# ML estimates (not first-principles results)

- C6H12MnN8O8 (space group P-1): ML-r2SCAN+rVV10 and r2SCAN hole polaron binding 239 meV
- erbium oxysulfide (Er2O2S) (space group P-3m1): ML-DFT-r2SCAN hole polaron binding 137 meV